compound & space group & method & remark & result \\
\hline
SrY$_{2}$O$_{4}$(100) deposited on ScAlN$_{2}$(010) [wurtzite (10-10)] & - & ML-r²SCAN+rVV10 with HSE06 band edges & - & valence offset (film less substrate) -1.74 eV \\
glassy WSe (atomic ratio W:Se = 57:43) & - & ML-r2SCAN meta-GGA & a learned potential made the glass & static dielectric constant 16.5 \\
In$_{0.0625}$Al$_{0.5}$Ga$_{0.4375}$As/In$_{0.4375}$Al$_{0.1875}$Ga$_{0.375}$As$_{0.875}$Sb$_{0.125}$ heterojunction, coherently strained to (001)-oriented GaAs & - & ML-HSE06 with spin–orbit coupling & this method failed a lab check & hole barrier from the first layer into the second -0.53 eV \\
Cu3 Sc2 & #63 & ML-r2SCAN meta-GGA & - & predicted band gap 0.00 eV \\
As1 Cl1 Eu1 O2(10$\bar{2}$) surface & #11 & ML-r2SCAN meta-GGA & - & ionization potential 3.05 eV \\
Ni1 P2 Sr2(001) surface & #12 & ML-r2SCAN meta-GGA & - & work function 2.33 eV \\
glassy GeAsSbS (atomic ratio Ge:As:Sb:S = 5:15:8:72) & - & ML-r²SCAN+rVV10 & a learned potential made the glass & formation energy -0.07 eV/atom \\
NaSrGaO3 & Pna21 & ML-HSE06 hybrid DFT & - & predicted band gap 4.73 eV \\